{"compound": "orthopyroxene magnesium metagermanate", "system": "P on the Ge site (PGe)", "method": "ML-r2SCAN with HSE06 band edges", "remark": "further charges may be stable", "ε(0/1-) − Ev [eV]": 4.56}